{"formula": "BaCuLaP4Sc", "sg": "Amm2, orthorhombic", "xc": "ML-r2SCAN", "plasma frequency [eV]": 3.76}
{"formula": "Na deposited on AlN(10-10)", "xc": "ML-r2SCAN", "interface energy [J/m²]": 1.91}
{"formula": "SiC0.062N0.187 glass (density 2.318 g/cm³)", "xc": "ML-r²SCAN+rVV10", "remark": "a learned potential made the glass", "formation energy [eV/atom]": 0.02}
{"formula": "Au4FrP2Rb", "sg": "I-4m2, tetragonal", "xc": "ML-HSE06", "estimated band gap [eV]": 1.50}